interface between Zn (0001) and tetragonal zirconia-type HfO2 (001) by ML-r2SCAN+rVV10 (remark: this method failed a lab check) => interfacial work of separation 0.48 J/m²
Ca6Sc4Cu6Sn3Ir2 (Pmma, orthorhombic) by ML-DFT-r2SCAN => Drude plasma energy ħΩ_p 2.32 eV
KHg2IrO6 (P21, monoclinic) by ML-r2SCAN+rVV10 => E_form -0.74 eV atom⁻¹
interface between In (101) and Na2O (111) by ML-r2SCAN+rVV10 with HSE06 band edges => Schottky barrier height for electrons 1.45 eV
NaMgInCl6 (P-31c) by ML-r2SCAN+rVV10 => effective hole mass 6.7 m_e
amorphous La–B (82 at.% La and 18 at.% B) by ML-DFT-r2SCAN (remark: a learned potential made the glass) => formation energy -0.03 eV atom⁻¹
two-layer SbS2 by ML-r2SCAN+rVV10 (remark: this method failed a lab check) => work of adhesion 0.318 J/m²
FeCuB3P3Au20 (Fm-3m, cubic) by ML-DFT-r2SCAN => G 18.5 GPa
CuGeAsS (R3m), N on As's site by ML-r2SCAN with HSE06 band edges (remark: further charges may be stable) => ε(0/−) − E_v 0.24 eV
BeAl2SiO6 (P21/c, monoclinic) by ML-DFT-r2SCAN => G 160 GPa
Cs2SbH (Cmcm, orthorhombic) by ML-r2SCAN+rVV10 => E_form -0.47 eV atom⁻¹
Ca23La4MoO32 (Cmmm) by ML-DFT-r2SCAN => incompressibility 103 GPa
Ba2Zn3In2Se7 (Cmc21), Li on Zn's site by ML-DFT-HSE06 (remark: further charges may be stable) => ε(0/−) − E_v 0.24 eV
AgSbO3 (R-3, rhombohedral), (0001) face, from the bulk band edges by ML-DFT-r2SCAN => ionisation energy 5.57 eV
BaRhIn2 (Cmcm), (150) surface by ML-DFT-r2SCAN => E_surf 0.73 J/m²
amorphous Ga1O1.29N0.14 on 4H-SiC by ML-r2SCAN with hybrid band edges (remark: a learned potential made the glass; this method failed a lab check) => CBO (Ga1O1.29N0.14 minus 4H-SiC) -1.13 eV